Estimates, from a fitted model

Columns: ML-estimated Debye temperature [kelvin]; ML-estimated Young's modulus [GPa]; ML-estimated enthalpy of formation ΔH_f [eV/atom]; ML-estimated modulus of compression [gigapascals]
LaPd3Si2 = 300 133 -0.89 130
Fe7Nb3 = 450 251 -0.12 214
Mo5P1.05B1.95 = 500 358 -0.43 283
Ho6Ga3Te2PdPt2 = 230 104 -1.13 84
RbSrF3 = 290 55 -3.67 42.7
BaCr2Se4 = 230 66 -1.17 55
KBi (No. 123) = 130 21.9 -0.44 17.4
NbSiCo2 = 420 236 -0.50 225